At the ML-DD-RSH-CAM level, interstitial H in Mg3HgO4 (Cmmm) (remark: further charges may be stable) shows an E(+/0) - E_VBM of 3.24 eV.
At the ML-PBE0 level, P_Si in SiO2 (P3221) (remark: further charges may be stable) shows an E(+/0) - E_VBM of 6.79 eV.
According to ML-HSE06, Nb_i in ZnNb2S6 (Pbcn) (remark: further charges may be stable) has an E(+/0) - E_VBM of 1.09 eV.
According to ML-HSE06, O_As in Ba3Al3As5 (R-3c) (remark: further charges may be stable) has an E(+/0) - E_VBM of 1.63 eV.